Surrogate-model predictions

According to estimated r²SCAN+rVV10, hexagonal Co(10-11) on top of V3Sn(100) has a separation work of 4.02 J/m2.
At the estimated r²SCAN+rVV10 level, Fm-3m Cu(100) on P6/mmm FeSn(0001) shows a separation work of 3.14 J/m2.
According to estimated r²SCAN+rVV10, Pmc21 AlGaN2(010) [wurtzite (10-10)] on Pnma Ca2GeO4(010) has a separation work of 1.43 J/m2.
According to estimated r²SCAN+rVV10, Ba3SnO(100) on top of BaTe(100) (remark: this method failed a lab check: work of separation) has a separation work of 0.66 J/m2.
According to estimated r²SCAN+rVV10, TbZn(110) on top of ZrSi2(001) has a separation work of 2.6 J/m2.
At the estimated r²SCAN+rVV10 level, R-3 MnTiO3(0001) on I-42d SiO2(101) shows a separation work of 2.07 J/m2.
According to estimated r²SCAN+rVV10, the interface between Li(110) and BaWO4(101) (remark: this method failed a lab check: a work of adhesion's change between two substrates) has an ideal work of separation (W_sep) of 0.72 J/m2.
According to estimated r²SCAN+rVV10, Ni(100) on top of TaN(10-11) (P-62m) has a separation work of 3.68 J/m2.
According to estimated r²SCAN+rVV10, TmAu(100) on top of ZrAl3(001) has a separation work of 2.82 J/m2.
According to estimated r²SCAN+rVV10, Ir2P(110) on top of Au2O3(110) (remark: this method failed a lab check: work of separation) has a separation work of 3.37 J/m2.
At the estimated r²SCAN+rVV10 level, Co2B(101) on top of CaAg(010) shows a separation work of 2.37 J/m2.
According to estimated r²SCAN+rVV10, FePt(001) on top of ScAl3(111) has a separation work of 3.98 J/m2.
At the estimated r²SCAN+rVV10 level, R-3c Ni3C(10-14) on I4/mmm TaNi2(001) shows a separation work of 4.4 J/m2.
According to estimated r²SCAN+rVV10, KErTe2(10-14) on top of CdF2(110) has a separation work of 0.95 J/m2.
According to estimated r²SCAN+rVV10, Hf(0001) on top of TaRu(101) has a separation work of 4.44 J/m2.
At the estimated r²SCAN+rVV10 level, F-43m ZnS(110) on P-31m BaSb2O6(10-11) shows a separation work of 0.76 J/m2.
According to estimated r²SCAN+rVV10, LaOF(101) on top of Ba2PCl(01-12) has a separation work of 0.32 J/m2.
At the estimated r²SCAN+rVV10 level, Fm-3m LaS(100) on Pm-3m KZnF3(110) (remark: this method failed a lab check: work of separation) shows a separation work of 1.07 J/m2.
According to estimated r²SCAN+rVV10, RbLuSe2(10-14) on top of ZrSiO4(110) has a separation work of 0.47 J/m2.
At the estimated r²SCAN+rVV10 level, Pnma HfSi(210) on Fd-3m C(100) (remark: this method failed a lab check: work of separation) shows a separation work of 2.98 J/m2.
At the estimated r²SCAN+rVV10 level, Ta5Si3(110) on top of Nd(0001) shows a separation work of 3.12 J/m2.
At the estimated r²SCAN+rVV10 level, LiPb(11-20) on top of PtCoO2(0001) shows a separation work of 3.68 J/m2.
According to estimated r²SCAN+rVV10, TbMg(100) on top of trigonal Si3N4(10-10) (remark: this method failed a lab check: work of separation) has a separation work of 3.42 J/m2.
According to estimated r²SCAN+rVV10, P63/mcm Y5Ge3(0001) on Fm-3m Ir(100) has a separation work of 4.4 J/m2.
According to estimated r²SCAN+rVV10, LuPd(110) on top of ZrB2(10-11) has a separation work of 2.77 J/m2.
At the estimated r²SCAN+rVV10 level, Pd3Sn(100) on top of Sm2O2Se(01-11) (remark: this method failed a lab check: work of separation) shows a separation work of 1.45 J/m2.
At the estimated r²SCAN+rVV10 level, MgPd(111) on top of HfW2(111) shows a separation work of 3.98 J/m2.
According to estimated r²SCAN+rVV10, Fm-3m YP(100) on I4/mcm Ta2B(001) has a separation work of 2.88 J/m2.
At the estimated r²SCAN+rVV10 level, SrMg2Sb2(10-11) on top of PbS(111) shows a separation work of 0.49 J/m2.
According to estimated r²SCAN+rVV10, TaNi3(010) on top of CaCl2(010) (remark: this method failed a lab check: work of separation) has a separation work of 0.95 J/m2.
According to estimated r²SCAN+rVV10, Pd3Sn(100) on top of YSb(100) has a separation work of 2.6 J/m2.
At the estimated r²SCAN+rVV10 level, cubic GeTe(100) on top of cubic ZnS(110) shows a separation work of 0.28 J/m2.